Surrogate-model predictions

{"formula": "YF3", "sg": "Pnma", "case": "Fe migration by the interstitial mechanism, orthorhombic, charge +2", "xc": "ML-predicted HSE06", "migration barrier [eV]": 1.51}
{"formula": "SiC", "sg": "F-43m", "case": "vacancy-assisted diffusion of substitutional molybdenum on silicon sites, 3C, singly positive", "xc": "ML-r²SCAN", "migration barrier [eV]": 5.52}
{"formula": "Ge", "sg": "Fd-3m", "case": "vanadium interstitial migration, diamond-cubic, triply positive", "xc": "ML-estimated r²SCAN", "migration barrier [eV]": 0.95}
{"formula": "HfO2", "sg": "Pca21", "case": "tellurium interstitial migration, polar orthorhombic, doubly negative", "xc": "ML-estimated r²SCAN", "migration barrier [eV]": 1.23}
{"formula": "TiO2", "sg": "I41/amd", "case": "Hf migration by the interstitial mechanism, anatase, charge +2", "xc": "ML-estimated r²SCAN", "migration barrier [eV]": 1.6}
{"formula": "SnO", "sg": "P4/nmm", "case": "C migration by the interstitial mechanism, tetragonal, charge +2", "xc": "estimated r²SCAN", "migration barrier [eV]": 1.09}
{"formula": "GaP", "sg": "F-43m", "case": "vacancy-assisted diffusion of substitutional carbon on phosphorus sites, zinc-blende, doubly negative", "xc": "surrogate r²SCAN", "migration barrier [eV]": 2.63}
{"formula": "In2O3", "sg": "Ia-3", "case": "vacancy-assisted diffusion of substitutional lutetium on indium sites, bixbyite, triply negative", "xc": "ML-r²SCAN", "migration barrier [eV]": 2.53}
{"formula": "GeO2", "sg": "P42/mnm", "case": "carbon interstitial migration, rutile, doubly negative", "xc": "estimated r²SCAN", "migration barrier [eV]": 1.76}
{"formula": "ZnS", "sg": "F-43m", "case": "cobalt interstitial migration, zinc-blende, singly positive", "xc": "ML-estimated r²SCAN", "migration barrier [eV]": 0.6}
{"formula": "C", "sg": "Fd-3m", "case": "Hf migration by the interstitial mechanism, diamond-cubic, charge +2", "xc": "ML-HSE06", "migration barrier [eV]": 2.45}
{"formula": "Al2O3", "sg": "C2/m", "case": "zirconium interstitial migration, θ-phase, net charge 0", "xc": "ML-estimated r²SCAN", "migration barrier [eV]": 1}